## Sr₂MgMnP₆ (space group Pbca)
ML-r²SCAN results
hole effective mass: 2.09 m₀

## Ge₂CaCrO₆ (space group P-1)
ML-r2SCAN+U results
hole effective mass: 14.2 m₀

## CsTlGeSe2S (space group C2/m)
ML-r2SCAN+rVV10 results
hole effective mass: 1.22 m₀

## Ba₃HfTa₄O₁₅ (space group P4/mbm)
ML-r2SCAN+rVV10 results
hole effective mass: 2.44 m₀

## GaO₂ (space group P2)
ML-r2SCAN+rVV10, averaged at 300 K results
average effective mass of holes: 3.9 m₀

## Ca2InFeO6 (space group P21/c)
ML-r²SCAN results
hole effective mass: 3.02 m₀

## LiBeP (space group R3m)
ML-r2SCAN+rVV10 results
hole effective mass: 0.48 m₀

## Sr3Ca2ZnW2O12 (space group R3m)
ML-r²SCAN results
hole effective mass: 2.25 m₀